B2CuTe3 [C2/m]
functional: ML-vdW-DF3-opt2
ΔEf: 0.10 eV/atom

HfH2(101)/Ge(110), coincidence cell 2
functional: ML-r²SCAN+rVV10
remark: this method failed a lab check
separation work: 1.92 J m-2

glassy KSbTeSe (atomic ratio K:Sb:Te:Se = 7:3:60:30)
functional: ML-r²SCAN+rVV10
remark: a learned potential made the glass
Young's modulus: 18.4 GPa

Ag2Ga2SiO6 [C2/m]
functional: ML-r²SCAN
electron effective mass m*: 0.45 m_0

TaN(110)/ML MoS2
functional: ML-r²SCAN+rVV10 with HSE06 band edges
remark: this method failed a lab check
n-type barrier height: 0.54 eV

GeSe [Cmc21]
functional: ML-r²SCAN+rVV10
remark: without LO-TO splitting
top zone-centre optical mode: 241 cm^-1

Ba2Ca3Ga10N10 [P21/c]
functional: ML-r²SCAN, without spin-orbit coupling, over all directions
electron effective mass m*: 0.46 m_0

MgRhTe [F-43m]
functional: ML-r²SCAN
bulk resistivity at room temperature: 18.3 μΩ·cm

Ti2Te2Se [R-3m]
functional: an ML model of the bands' velocities (r²SCAN, with PBEsol's spin-orbit correction)
Drude plasma frequency calculated with r2SCAN: 2.37 eV

YScMgGe2 [I-4m2]
functional: ML-r²SCAN
plasma frequency: 2.74 eV

KAuO2(010)/hexagonal BN(0001) stack, coincidence cell 2
functional: ML-r²SCAN+rVV10 with HSE06 band edges
valence band lineup (KAuO2 measured from BN): 3.05 eV

glassy GeAsTeSe (atomic ratio Ge:As:Te:Se = 13:18:56:13)
functional: ML-r²SCAN+rVV10
remark: a learned potential made the glass
Young's modulus: 18.6 GPa